{"compound": "Sr₄RhSbO₈", "space_group": "Cmmm", "method": "ML-DFT-r2SCAN", "pressure coefficient of the band gap dE_g/dP [meV/GPa]": 26}
{"compound": "In₃Te₁₁Mo₃Au₃", "space_group": "Pccm", "method": "ML-r2SCAN+rVV10", "pressure coefficient of the band gap dE_g/dP [meV/GPa]": -52}